Surrogate-model predictions

Q: What does estimated HSE06 give for a complex of a P substitutional and an O substitutional in Si-I?
A: The binding energy E_b (Fermi energy at the conduction band edge, positive if bound) is 1.75 eV.

Task: estimate the surrogate HSE06 result for W on Hf's site next to interstitial Li in monoclinic HfO2 (space group P21/c) (remark: shallow levels aren't counted).
Answer: (+/2+) CTL below the CBM 2.42 eV

Q: What does ML-estimated HSE06 give for Li on Al's site next to Y on Al's site in α-Al2O3 (space group R-3c)?
A: The binding energy E_b ((Li_Al–Y_Al)^0 formed from Li_Al^0 + Y_Al^0, positive if bound) is 0.74 eV.

Q: What does estimated HSE06 give for a complex of Fe in an interstitial position and substitutional Sb on the Ga site in β-Ga2O3 (space group C2/m)?
A: The binding energy E_b ((Sb_Ga–Fe_i)^+ formed from Sb_Ga^0 + Fe_i^+, positive if bound) is 0.11 eV.